Estimates for ideal, clean interfaces

| formula | theory | remark | result |
|---|---|---|---|
| MgBe2N2(0001) grown on NaLuS2(0001) | ML-r2SCAN+rVV10 | - | work of interfacial separation 0.3 J m⁻² |
| P-43m Cu3NbS4(100) on P63/mmc TlInS2(10-10) | ML-r2SCAN+rVV10 | - | work of interfacial separation 0.7 J m⁻² |
| W(110)/lithium niobate-type LiTaO3(11−20) | ML-r2SCAN+rVV10 | this method failed a lab check: a work of adhesion's change between two substrates | work of separation (WoS) 2.1 J m⁻² |
| R-3m PdCoO2(0001) on Pmn21 Cu3PSe4(010) | ML-r2SCAN+rVV10 | this method failed a lab check: work of separation | work of interfacial separation 2.5 J m⁻² |
| LaPt2(110) grown on ZrB2(0001) | ML-r2SCAN+rVV10 | - | work of interfacial separation 4.1 J m⁻² |
| hexagonal MoS2(0001) grown on MgTiO3(0001) | ML-r2SCAN+rVV10 | - | work of interfacial separation 0.4 J m⁻² |
| Ti5Se4(110) grown on MgB4(001) | ML-r2SCAN+rVV10 | this method failed a lab check: work of separation | work of interfacial separation 1.4 J m⁻² |
| Ca(111) on NbN(110) (rock salt structure) | ML-r2SCAN+rVV10 | this method has passed no lab check, and failed one on pairs that react | work of separation (WoS) 2.9 J m⁻² |
| YPt2(111) grown on Rh(110) | ML-r2SCAN+rVV10 | - | work of interfacial separation 4.4 J m⁻² |
| Hf2N2S(0001) grown on CaSO4(001) | ML-r2SCAN+rVV10 | - | work of interfacial separation 0.6 J m⁻² |
| CdP2(010) grown on TaON(100) | ML-r2SCAN+rVV10 | - | work of interfacial separation 0.7 J m⁻² |
| ErSb(100) grown on Cu15Si4(100) | ML-r2SCAN+rVV10 | - | work of interfacial separation 1.8 J m⁻² |
| KPrO2(10-14) grown on BaTiF6(10-10) | ML-r2SCAN+rVV10 | - | work of interfacial separation 0.6 J m⁻² |
| Bi3Se4(0001) grown on β-Co(110) | ML-r2SCAN+rVV10 | - | work of interfacial separation 2.2 J m⁻² |
| Ccce AuSn4(110) on Fm-3m Al(111) | ML-r2SCAN+rVV10 | - | work of interfacial separation 1.3 J m⁻² |
| KLaS2(10-14) grown on BaAgP(10-10) | ML-r2SCAN+rVV10 | - | work of interfacial separation 0.8 J m⁻² |
| Y(0001)/antifluorite-type Li2O(111) | ML-r2SCAN+rVV10 | this method failed a lab check: a work of adhesion's change between two substrates | work of separation (WoS) 0.6 J m⁻² |
| Cu(001)/lithiophosphate-type Li3PO4(010) | ML-r2SCAN+rVV10 | this method failed a lab check: a work of adhesion's change between two substrates | work of separation (WoS) 0.7 J m⁻² |
| I41md TaAs(101) on R-3m LiPb(01-12) | ML-r2SCAN+rVV10 | - | work of interfacial separation 1.5 J m⁻² |
| Sc(0001)/rock salt-type SrO(110) | ML-r2SCAN+rVV10 | this method failed a lab check: a work of adhesion's change between two substrates | work of separation (WoS) 2.2 J m⁻² |
| PtSi(011) grown on Be(10-10) | ML-r2SCAN+rVV10 | - | work of interfacial separation 2.6 J m⁻² |
| ThOS(001) grown on Au2O3(110) | ML-r2SCAN+rVV10 | - | work of interfacial separation 2.5 J m⁻² |
| Mo(110) grown on La2TiO5(100) | ML-r2SCAN+rVV10 | this method failed a lab check: work of separation | work of interfacial separation 1.8 J m⁻² |
| Fm-3m Co2MnGa(110) on P-3m1 Co2AlSi2(11-20) | ML-r2SCAN+rVV10 | - | work of interfacial separation 3.9 J m⁻² |
| LiC(011) grown on Ag2O3(010) | ML-r2SCAN+rVV10 | - | work of interfacial separation 1.9 J m⁻² |
| Hf2Te(001) grown on Ba2Nb5O9(001) | ML-r2SCAN+rVV10 | - | work of interfacial separation 1.1 J m⁻² |
| Ti3AlN(100) grown on Cu(111) | ML-r2SCAN+rVV10 | - | work of interfacial separation 3.2 J m⁻² |
| ScPd3(100) grown on Co2AlSi2(11-20) | ML-r2SCAN+rVV10 | - | work of interfacial separation 3.3 J m⁻² |
| Ti2AlN(10-10) grown on RuAl2(111) | ML-r2SCAN+rVV10 | this method failed a lab check: work of separation | work of interfacial separation 1.7 J m⁻² |
| Pb(001) on ZnAl2O4(001) (spinel structure) | ML-r2SCAN+rVV10 | this method failed a lab check: a work of adhesion's change between two substrates | work of separation (WoS) 0.4 J m⁻² |
| Cu(001)/V-terminated A15-type V3Si(001) | ML-r2SCAN+rVV10 | this method has passed no lab check, and failed one on pairs that react | work of separation (WoS) 3.7 J m⁻² |
| tetragonal YSi2(001) grown on tetragonal PbTiO3(100) | ML-r2SCAN+rVV10 | this method failed a lab check: work of separation | work of interfacial separation 1.5 J m⁻² |